compound & symmetry & case & theory & remark & result \\
\hline
VIn₄Cu₈Ni₃ & P2/c, #13 & - & ML-r2SCAN & - & real part of the dielectric function at 633 nm -7 \\
Ni₂Cu₂Al₃ & Cmmm, #65 & - & ML-r2SCAN & - & cell volume per atom 12 Å^3/atom \\
Cr(110) on top of litharge-type PbO(001) & - & - & ML-r²SCAN+rVV10 & - & interface distance d_int 2.5 Å \\
Ba5Si3O & P63/mcm & - & ML-r2SCAN & - & colour parameter L* 67 \\
RbCa₆AgF₁₄ & Cm, #8 & - & ML-r²SCAN shifted to the HSE06 gap & - & refractive index n (λ → ∞) 1.47 \\
La₂SiO₅ & Cmc2₁, #36 & - & ML-r2SCAN & - & abs(dh) 4.9 pC/N \\
cubic NaMgF₃ & - & - & ML-r2SCAN & - & F_vib including zero-point energy at 200 K 35 meV/atom \\
CaPbTeO₆ & P312, #149 & - & ML-r2SCAN & - & density ρ 6.2 g/cm³ \\
Fd-3m Ca2Nb2O7(110) on C2/m Zn2V2O7(021) & - & - & ML-r²SCAN+rVV10 & - & shortest film–substrate distance 1.9 Å \\
TaIr₉Se₂ & P4/mmm, #123 & - & ML-r2SCAN & - & elastic stiffness constant C33 196 GPa \\
Ti₆H₃₁C₂₉N₃O₈ & P1, #1 & - & ML-r²SCAN+rVV10 & - & density of states effective mass of holes 9 m0 \\
Nb₃Te₄ & R3̄m, #166 & - & ML-r²SCAN+rVV10 & - & resistivity–mean free path product along the best axis 22 ×10⁻¹⁶ Ω m² \\
Ti₃Co₂Ir & P3̄m1, #164 & - & ML-r2SCAN & - & universal anisotropy index (5G_V/GR + KV/KR − 6) 0.06 \\
Rb₃U₄O₁₂ & Pm, #6 & - & ML-r²SCAN+U & - & maximum spin moment within an atomic sphere 0.9 Bohr magnetons \\
Ni₂Pd₃Pt₃ & Immm, #71 & - & ML-r2SCAN & - & μ_0M_s 0.41 T \\
Ba₂SrRu₃Ir₃B₆ & Cmme, #67 & - & ML-r2SCAN & - & density ρ 8.7 g/cm³ \\
Zr₆GeTe₁₁ & P4/mbm, #127 & - & ML-r2SCAN & - & imaginary part of the dielectric constant due to interband transitions at 1.5 eV 12 \\
CsHgCl₃ & P6₃/mmc, #194 & - & ML-r²SCAN+rVV10 & - & ΔE to next CB 1.0 eV \\
Ba7Cr8GeI8O48 & P1 & - & ML-HSE06 & - & μ_0M_s 0.02 T \\
Mg4SnSi & P4/mmm & - & ML-r2SCAN & - & electron effective mass me* along the c direction 0.4 m0 \\
FrKTl₂Cl₈ & I4̄, #82 & - & ML-r²SCAN+rVV10 & - & predicted electronic band gap Eg with SOC included 2.8 eV \\
TaRhIr₂ & P4/mmm, #123 & - & ML-r2SCAN & - & −ε′/ε″ (633 nm) 0.0 \\
Tl2PdBr4 & P4/mmm & - & ML-r²SCAN+rVV10 & - & F_vib including zero-point energy at 100 K 4 meV/atom \\
BaIn2O4 & P21/m & Mg on In's site & ML-r²SCAN with HSE06 band edges & further charges may be stable & trap depth Ec − Et (0/-1) 2.8 eV \\
PbCdS₂ (001) surface & C2, #5 & from the bulk band edges & ML-HSE06 & - & CBM depth below vacuum 3.2 eV \\
MgB2O4 & R3m & - & ML-r2SCAN & - & (e31,f²/ε)_max 3.8 GPa \\
BaYAuSeS₂ & Cmcm, #63 & - & ML-r²SCAN+rVV10 and HSE06 & - & reflectivity below the band gap 0.19 \\
Y₂CrNiSi₂W & Cm, #8 & - & ML-r2SCAN & - & elastic stiffness constant C33 202 GPa \\
YPaN₂Te & I4mm, #107 & - & ML-r²SCAN shifted to the HSE06 gap & - & α at 589 nm (direct transitions only) 0 per μm \\
La₈GeTe₄S₃ & R3̄m, #166 & - & ML-r²SCAN+rVV10 & - & vl 4.4 km/s \\
RbCrO₃Br & P2₁/c, #14 & - & ML-r2SCAN & - & mh* along c 11 m0 \\
Sr3Ho4O9 & R32 & - & ML-r2SCAN & - & highest electromechanical coupling k² in the thickness-shear mode 0 % \\